Estimated by a model fitted to DFT

Crystal & Functional & Remark & Work of separation W$_{sep}$ [J m⁻²] \\
\hline
AlF$_{3}$(10−10)–AgMg(110) interface & ML-r²SCAN+rVV10 & this method failed a lab check: a work of adhesion's change between two substrates & 1 \\